Surrogate-model predictions

film of zirconium(0001) on Al-terminated γ-LiAlO2-structured lithium aluminate (101)
functional: surrogate r2SCAN+rVV10
remark: this method failed a lab check: a work of adhesion's change between two substrates
W_sep: 2.4 J/m²

trinickel phosphide (100)/sodium chloride (100)
functional: surrogate r2SCAN+rVV10
remark: this method failed a lab check: work of separation
W_sep: 0.6 J/m²

Ta₅B₆(010)/bismuth(0001)
functional: surrogate r2SCAN+rVV10
W_sep: 1.1 J/m²

PdCoO₂(011̄2)/SrP(101̄0)
functional: surrogate r2SCAN+rVV10
remark: this method failed a lab check: work of separation
W_sep: 1.8 J/m²

scandium(III) telluride (001)/cuprous oxide (110)
functional: surrogate r2SCAN+rVV10
W_sep: 1.4 J/m²

palladium(100)/hexagonal cobalt(0001)
functional: surrogate r2SCAN+rVV10
W_sep: 3.8 J/m²

CaCd₂As₂(0001)/silicon(110)
functional: surrogate r2SCAN+rVV10
W_sep: 1.2 J/m²

P63/mmc Ti(10-10) on Cmmm Ta5B6(010)
functional: surrogate r2SCAN+rVV10
W_sep: 6 J/m²